Estimated by a model fitted to DFT

{"formula": "CoAl(110)/TiSi(001) (FeB structure) stack", "xc": "surrogate r2SCAN+rVV10", "remark": "this method has passed no lab check, and failed one on pairs that react", "work of separation W_sep [J m⁻²]": 3.1}